Estimated by a model fitted to DFT

ML-estimated HSE gives F on the O site neighboring Zn on the Zr site in monoclinic HfZrO4 [No. 7] (an ordered alloy) a complex binding energy for F_O^+1 + Zn_Zr^-2 -> (F_O-Zn_Zr)^-1 (energy cost of separating the pair) of 0.84 eV.
ML-estimated HSE gives P on the Si site neighboring interstitial N in alpha-quartz SiO2 a complex binding energy for neutral defects (energy cost of separating the pair) of 4.55 eV.